Properties predicted by machine learning for real and hypothetical materials (not first-principles results):

Task: estimate the ML-r2SCAN with HSE06 band edges result for a vacancy on the Sb sublattice ($\mathrm{V_{Sb}}$) in Ga$_2$Al$_2$Sb$_2$O$_9$ (Pbam) (under the most favorable growth conditions for the defect) (remark: further charges may be stable).
Answer: formation energy with the Fermi level at midgap 3.3 eV